# Machine-learning estimates for real and hypothetical materials (not calculations)

When SrCa2MgNi4 (space group R-3m, no. 166) is calculated with ML-r2SCAN, the energy of formation is 0.0 eV per atom.
We ran ML-r2SCAN+rVV10 on NaI (110) (Fm-3m) covered by PdSi (101) (Pnma) (remark: this method failed a lab check) and found that its work of separation is 0.5 J/m².
When Mg_Al in SrAl2(P2O7)2 (space group P-1, no. 2) is calculated with ML-HSE06 (remark: further charges may be stable), the transition level above valence band (0/-1) is 0.7 eV.
We ran ML-r2SCAN+rVV10 with HSE06 band edges on the MnPS3 (001) (C2/m)/V2O5 (001) (P2_1/m) heterojunction and found that its valence offset (film less substrate) is 1.9 eV.
When AlInP2 (001) (P-4m2) [zincblende (100)] covered by Ni2B (101) (I4/mcm) is calculated with ML-r2SCAN+rVV10 with HSE06 band edges (remark: this method failed a lab check), the electron barrier is 1.2 eV.
When Si3Tl(10-10) (space group P6_3/mmc, no. 194) is calculated with an ML model of the study of adsorption in HSE06+D4 (starting from r2SCAN+rVV10's structures), the adsorption energy of S by HSE06+D4 is -0.9 eV.
We ran ML-r2SCAN+rVV10 on SrCa3AsPN2 (space group Pbam, no. 55) and found that its hole mass is 0.7 m_e.
When Sb (01-15) (R-3m) covered by TmTl (100) (Pm-3m), coincidence cell 4 is calculated with ML-r2SCAN+rVV10 (remark: this method failed a lab check), the work of separation is 2.3 J/m².